Properties predicted by machine learning for real and hypothetical materials.

ML-DFT (r2SCAN) run on Ca2Pd(PO4)2 (C2/m), evaluated at temperature T = 300 K finished: isotopically pure lattice thermal conductivity = 2.89 W/(m K)
ML-DFT (r2SCAN) run on Mn2GeTe4 olivine, evaluated at temperature T = 300 K finished: isotopically pure lattice thermal conductivity = 1.29 W/(m K)
ML-DFT (r2SCAN) run on CdSb2O6 (P-31m), evaluated at temperature T = 300 K finished: isotopically pure lattice thermal conductivity = 10.1 W/(m K)
ML-r²SCAN+rVV10 run on Ag5Au3S4 (P1), evaluated at temperature T = 300 K finished: isotopically pure lattice thermal conductivity = 0.45 W/(m K)
ML-DFT (r2SCAN) run on SrY2ZrO6 (Pnma), evaluated at temperature T = 300 K finished: isotopically pure lattice thermal conductivity = 3.18 W/(m K)
ML-DFT (r2SCAN) run on Cu6GeO8 (P-1), evaluated at temperature T = 300 K finished: isotopically pure lattice thermal conductivity = 8.3 W/(m K)
ML-DFT (r2SCAN) run on Mg3Si2SnAs6 (Cmc21) finished: mean lattice thermal conductivity with one isotope of each element at 300 K by the Boltzmann equation in r2SCAN = 8.2 W/(m K)
ML-r²SCAN+rVV10 run on Na2BeGe (F-43m), temperature: 300 finished: mean lattice thermal conductivity with one isotope of each element at 300 K by the Boltzmann equation in r2SCAN = 3.2 W/(m K)